Machine-learning estimates for known or invented materials (not calculations).

| Crystal | Functional | Remark | Electron barrier from the first layer into the second [eV] |
|---|---|---|---|
| GaAs₀.₂₅Sb₀.₇₅/In₀.₀₆₂₅Al₀.₉₃₇₅As interface grown on InP(110) | ML-HSE06 + SOC | this method failed a lab check | 0.09 |
| In0.5625Ga0.4375P/AlP on AlAs0.75P0.25(001) | ML-HSE06 + SOC | this method failed a lab check | -0.43 |
| MgS₀.₃₁₂₅Se₀.₆₈₇₅/GaAs₀.₆₈₇₅Sb₀.₃₁₂₅ interface grown on InP(001) | ML-HSE06 + SOC | this method failed a lab check | -0.67 |
| Al₀.₆₂₅Ga₀.₃₇₅P/GaAs interface grown on In₀.₁₈₇₅Ga₀.₈₁₂₅P(110) | ML-HSE06 + SOC | this method failed a lab check | 0.17 |
| Al₀.₆₂₅Ga₀.₃₇₅As₀.₁₂₅P₀.₈₇₅/AlAs interface grown on GaP(110) | ML-HSE06 + SOC | this method failed a lab check | -0.27 |
| GaP/Al₀.₂₅Ga₀.₇₅P interface grown on AlAs₀.₃₇₅P₀.₆₂₅(001) | ML-HSE06 + SOC | this method failed a lab check | -0.08 |
| InAs0.5P0.5/GaAs on InP(001) | ML-HSE06 + SOC | this method failed a lab check | 0.14 |
| In₀.₅Al₀.₅P/Al₀.₁₈₇₅Ga₀.₈₁₂₅As interface grown on GaAs(110) | ML-HSE06 + SOC | this method failed a lab check | 0.02 |
| In₀.₂₅Ga₀.₇₅As/In₀.₅Ga₀.₅As₀.₈₁₂₅P₀.₀₆₂₅Sb₀.₁₂₅ interface grown on In₀.₇₅Al₀.₂₅As(001) | ML-HSE06 + SOC | this method failed a lab check | 0.01 |
| In0.0625Al0.3125Ga0.625P/GaAs on GaAs(110) | ML-HSE06 + SOC | this method failed a lab check | -0.14 |
| Si0.09375Ge0.90625/Al0.1875Ga0.8125As on GaAs(110) | ML-HSE06 + SOC | this method failed a lab check | 0.13 |
| MgSe/In0.1875Ga0.8125Sb on ZnTe(001) | ML-HSE06 + SOC | this method failed a lab check | -0.39 |